Values estimated by a neural network for real and hypothetical materials.

When NbV3Sn2 (C2/m) is calculated with ML-r2SCAN meta-GGA, the predicted bandgap energy is 0.00 eV.
When a BaSi₂Gd₂O₈(11̄0) slab (P1̄) is calculated with ML-r2SCAN+rVV10, the surface formation energy is 1.00 J/m².
When a neutral Te vacancy in RbTe (P63/mmc) (Te-rich) is calculated with ML-r2SCAN+rVV10, the formation enthalpy is 0.98 eV.
We ran ML-r2SCAN meta-GGA on the NiZn/InGaP₂(001) contact and found that its γ_int is 0.61 J/m².
We ran ML-RPBE on the (32-51) surface of La3Pd4 (R-3) and found that its DFT-RPBE CO adsorption energy is -1.16 eV.
We ran ML-r2SCANh on CaTeO₄ (I4̄2d) and found that its total (electronic + ionic) dielectric constant is 7.1.
When Sc(CH₃PO₃)F·H₂O (P2₁2₁2₁) is calculated with ML-r2SCAN meta-GGA, the shear modulus of elasticity is 18.3 GPa.
We ran ML-r2SCAN+rVV10 on amorphous Si₀.₆₆Al₀.₂₇B₀.₀₇O₀.₅₆₃N₀.₈₄₅ (remark: a learned potential made the glass) and found that its density is 2.87 g/cc.
We ran ML-HSE06 hybrid DFT on aluminum-site titanium (Ti_Al) in In₂Al₄O₉ (P1̄) (remark: further charges may be stable) and found that its E(+/0) - E_VBM is 3.76 eV.
When LiBa4Pu3O12 (C2/m) is calculated with ML-r2SCANh, the ΔEf is -3.11 eV per atom.
We ran ML-r2SCAN meta-GGA on LiIr2SnSi2 (P63/mmc) and found that its predicted bandgap energy is 0.00 eV.
We ran ML-r2SCAN+rVV10 on Cu₂F₁₃ (P1̄) and found that its ΔEf is -0.84 eV per atom.
We ran ML-r2SCAN+rVV10 on a Ca₃Y₂P₂PbS₄(011) slab (P1) (from the bulk band edges) and found that its VBM depth below vacuum is 4.33 eV.
We ran ML-HSE06 + spin-orbit coupling on AlP/MgS on AlAs(001) (remark: this method failed a lab check) and found that its conduction band offset Ec(second layer) − Ec(first layer) is 0.69 eV.
When amorphous Si72W22B6 oxynitride with 45% N is calculated with ML-r2SCAN+rVV10 (remark: a learned potential made the glass), the formation energy per atom (E_form) is -1.86 eV per atom.
We ran ML-r2SCAN+rVV10 on Zn₃ZrHf₃S₁₀ (P4/nmm) and found that its shear modulus of elasticity is 37.3 GPa.